Estimated by a model fitted to DFT

The F–O complex (F(O)–O(i)) in bixbyite In2O3 was studied in ML-estimated HSE06, where its Eb for Fermi level at the host's own trapped hole's level (positive = bound) equals -0.87 eV.